Estimated by a model fitted to DFT

| Formula | Functional | Remark | Ideal work of separation [J m⁻²] |
|---|---|---|---|
| B2 TbMg (100)/cubic TiRu (111) | ML-predicted r2SCAN+rVV10 | - | 3.64 |
| MoSi2-type TaNi2 (110)/bcc Nb (110) | ML-predicted r2SCAN+rVV10 | - | 4.49 |
| tetragonal FePt (100)/zircon-type HfSiO4 (101) | ML-predicted r2SCAN+rVV10 | this method failed a lab check: work of separation | 1.7 |
| trigonal SrMg2As2 (10-11)/trigonal BaMg2P2 (10-11) | ML-predicted r2SCAN+rVV10 | - | 1.31 |
| tetragonal NbPd3 (112)/CsCl-type NdHg (110) | ML-predicted r2SCAN+rVV10 | - | 2.83 |
| cubic LaRh2 (111)/cubic Ge (111) | ML-predicted r2SCAN+rVV10 | this method failed a lab check: work of separation | 2.41 |
| cubic NaBr (100)/cubic MgSe (100) | ML-predicted r2SCAN+rVV10 | - | 0.23 |
| cubic NbO (100)/rhombohedral KSmS2 (0001) | ML-predicted r2SCAN+rVV10 | this method failed a lab check: work of separation | 0.58 |
| TiO2 (101) [P4_2/mnm]/trigonal SrGeTeO6 (11-20) | ML-predicted r2SCAN+rVV10 | - | 1.5 |
| cubic Ca (111)/cubic NiAl (110) | ML-predicted r2SCAN+rVV10 | - | 1.96 |
| P63mc MoN(10-11) on Cmcm ZrTe5(021) | ML-predicted r2SCAN+rVV10 | - | 1.43 |
| fcc Au (100)/tetragonal BaSe3 (101) | ML-predicted r2SCAN+rVV10 | this method failed a lab check: work of separation | 0.95 |
| fcc Rh (110)/orthorhombic Ta5B6 (010) | ML-predicted r2SCAN+rVV10 | - | 5.65 |
| hexagonal V2AlC (0001)/cubic NiAl (110) | ML-predicted r2SCAN+rVV10 | - | 4.48 |
| cubic ZrRu (110)/tetragonal FeF2 (101) | ML-predicted r2SCAN+rVV10 | this method failed a lab check: work of separation | 2.3 |
| cubic CdS (110)/cubic C (110) | ML-predicted r2SCAN+rVV10 | - | 1.14 |
| Cmmm BiTi8O7(010) on R32 Ni3Se2(10-11) | ML-predicted r2SCAN+rVV10 | - | 1.05 |
| Cmcm YSi(001) on P63/mmc PtSn(10-11) | ML-predicted r2SCAN+rVV10 | - | 2.86 |
| cubic ScSb (100)/orthorhombic CaCl2 (100) | ML-predicted r2SCAN+rVV10 | this method failed a lab check: work of separation | 0.5 |
| antifluorite Rh2P (110)/hexagonal MoN (10-11) | ML-predicted r2SCAN+rVV10 | - | 3 |
| α2-Ti3Al (10-10)/tetragonal NbPd3 (112) | ML-predicted r2SCAN+rVV10 | - | 4.35 |
| tetragonal WSi2 (101)/orthorhombic LaRh (001) | ML-predicted r2SCAN+rVV10 | - | 2.78 |
| cubic Nb3Sn (100)/B2 TbMg (100) | ML-predicted r2SCAN+rVV10 | - | 2.94 |
| MoSi2-type OsAl2 (001)/orthorhombic GaO2H (100) | ML-predicted r2SCAN+rVV10 | - | 1.8 |